Rough figures, taken from calculations and perturbed at random

diamond-cubic Ge (Fd-3m, no. 227), (F_i–Sb_Ge) defect complex / approximate HSE06 / binding energy (positive if they attract) (Sb_Ge(+1) + F_i(-1) → Sb_Ge–F_i(0)): 0.11 eV
β-Ga2O3, (Zr_Ga–Li_Ga) defect complex / approximate HSE06 / binding energy (positive if they attract) (Li_Ga(+1) + Zr_Ga(+1) → Li_Ga–Zr_Ga(+2)): -0.34 eV
wurtzite GaN, (S_N–C_Ga) defect complex / approximate HSE06 / binding energy (positive if they attract) (C_Ga(+1) + S_N(+1) + e⁻ → C_Ga–S_N(+1)): 1.17 eV
rock-salt MgO, (Sc_Mg–B_Mg) defect complex / approximate HSE06 / binding energy (positive if they attract) (Fermi level at the valence band's top): 0.22 eV
InGaZnO4 (P2/m), Hf on In's site next to a vacancy of In, an ordered alloy / approximate HSE06 (remark: Hf_In–v_In can rearrange into a lower defect; the host may rearrange around v_In(0)) / binding energy (positive if they attract) (between neutral defects): 2.46 eV
HfZrO4 (Pc), Sr on Hf's site next to W on Hf's site, an ordered alloy / approximate HSE06 / binding energy (positive if they attract) (Sr_Hf(-2) + W_Hf(0) → Sr_Hf–W_Hf(-2)): 0.04 eV
diamond cubic Si, (Te_Si–B_Si) defect complex / approximate HSE06 / binding energy (positive if they attract) (between neutral defects): 1.41 eV
anatase (TiO2), (Y_Ti–Nb_Ti) defect complex / approximate HSE06 (remark: the host may rearrange around Nb_Ti–Y_Ti(+2); the host may rearrange around Y_Ti(+1)) / binding energy (positive if they attract) (Nb_Ti(+1) + Y_Ti(+1) → Nb_Ti–Y_Ti(+2)): 0.2 eV
monoclinic ZrO2 (P21/c), Sr on Zr's site next to a vacancy of O / approximate HSE06 (remark: the host may rearrange around Sr_Zr–v_O(+2); the host may rearrange around Sr_Zr(0)) / binding energy (positive if they attract) (Sr_Zr(0) + v_O(+2) → Sr_Zr–v_O(+2)): 1.1 eV
wurtzite AlN, (Vac_Al–S_N) defect complex / approximate HSE06 (remark: S_N–v_Al can rearrange into a lower defect; v_Al can rearrange into a lower defect) / binding energy (positive if they attract) (Fermi level at the conduction band's bottom): 2.91 eV
HfSiO4 (I41/amd, no. 141), (Si_Hf–N_O) defect complex / approximate HSE06 / binding energy (positive if they attract) (between neutral defects): 0.81 eV
theta-Al2O3, (Vac_O–Si_Al) defect complex / approximate HSE06 / binding energy (positive if they attract) (Fermi level at mid-gap): 0.29 eV